Q: What does ML-rev-vdW-DF2 give for Ta₃Se₂ (P-3m1, no. 164)?
A: The formation energy is -0.48 eV/atom.

Q: What does ML-r²SCAN+U give for CrCoCu2Bi2O9 (C2/c)?
A: The formation energy is -1.29 eV/atom.